Calculated results with some random noise added

| compound | space group | system | theory | remark | result |
|---|---|---|---|---|---|
| zinc blende InP | - | missing In atom next to P on the In site (v_In–P_In) | approximate HSE06 | P_In–v_In can rearrange into a lower defect; v_In(0) can rearrange into a lower defect; the host may rearrange around v_In(0); v_In can rearrange into a lower defect | binding energy (positive if they attract) (between neutral defects) 2.02 eV |
| beta-Ga2O3 | C2/m | Al on Ga's site next to S on O's site | approximate HSE06 | - | binding energy (positive if they attract) (between neutral defects) -0.43 eV |
| α-Ge | - | Bi on a lattice site next to Al on a lattice site (Bi_Ge–Al_Ge) | approximate HSE06 | - | binding energy (positive if they attract) (between neutral defects) 0.89 eV |
| monoclinic Hf1 O4 Zr1 | Pc, #7 | H interstitial next to a H interstitial (Hᵢ–Hᵢ), alloy in an ordered configuration | approximate HSE06 | - | binding energy (positive if they attract) (Fermi level at the conduction band's bottom) 0.28 eV |
| monoclinic HfO₂ | - | C-for-O substitution next to a Ba-for-Hf substitution (C_O–Ba_Hf) | approximate HSE06 | - | binding energy (positive if they attract) (Ba_Hf(-2) + C_O(+4) → Ba_Hf–C_O(+2)) 3.83 eV |
| bixbyite In2O3 | Ia-3 | Ge on In's site next to N on O's site | approximate HSE06 | the host may rearrange around Ge_In–N_O(+5); Ge_In–N_O(+5) may not be converged | binding energy (positive if they attract) (Ge_In(+1) + N_O(+4) → Ge_In–N_O(+5)) -1.2 eV |
| cubic C | Fd3̄m, #227 | interstitial C next to interstitial C (Cᵢ–Cᵢ) | approximate HSE06 | - | binding energy (positive if they attract) (between neutral defects) 7.35 eV |
| cubic Sc2O3 | Ia-3 | Si on Sc's site next to Si on Sc's site | approximate HSE06 | - | binding energy (positive if they attract) (Si_Sc(-1) + Si_Sc(-1) → Si_Sc–Si_Sc(-2)) 0.43 eV |
| cubic BN | - | Si-for-B substitution next to a Mg-for-B substitution (Si_B–Mg_B) | approximate HSE06 | - | binding energy (positive if they attract) (Mg_B(-1) + Si_B(+1) → Mg_B–Si_B(0)) 0.39 eV |
| 2H-WSe₂ | - | O-for-Se substitution next to a N-for-Se substitution (O_Se–N_Se) | approximate HSE06 | - | binding energy (positive if they attract) (N_Se(0) + O_Se(0) → N_Se–O_Se(0)) 0.18 eV |
| cubic Y₂O₃ | Ia3̄, #206 | missing O atom next to a Ca-for-Y substitution (v_O–Ca_Y) | approximate HSE06 | - | binding energy (positive if they attract) (between neutral defects) 3.48 eV |
| alpha-Al2O3 | R-3c | Si on Al's site next to interstitial H | approximate HSE06 | - | binding energy (positive if they attract) (Si_Al(0) + H_i(-1) → Si_Al–H_i(-1)) 1.4 eV |